1. Ba$_{2}$SrTaO$_{6}$ [#225]: ML-r2SCAN ω$_{p}$ 1.42 eV